Estimated by a model fitted to DFT

According to ML-predicted r2SCAN+rVV10, hexagonal Ti$_{2}$InN(0001) covered by cubic CoAl(111) has a work of separation of 5.1 J/m².
According to ML-predicted r2SCAN+rVV10, P63/mmc Ru(0001) on Fm-3m Cu(110) has a work of separation of 3.6 J/m².
According to ML-predicted r2SCAN+rVV10, P21/m HfTe3(001) on P6/mmm HfB2(11-20) has a work of separation of 1.2 J/m².
At the ML-predicted r2SCAN+rVV10 level, hexagonal LaCu$_{2}$(10$\bar{1}$1) covered by hexagonal AlB$_{2}$(10$\bar{1}$1) shows a work of separation of 2.4 J/m².